## TiNb$_2$Fe$_2$SbO in P4mm
ML-r2SCAN meta-GGA results
Debye temperature: 394 K